# Neural-network predictions (not first-principles results)

1. SrAl3 in P-1: ML-r2SCAN+rVV10 average imaginary part of the interband relative permittivity (800–2500 nm) 40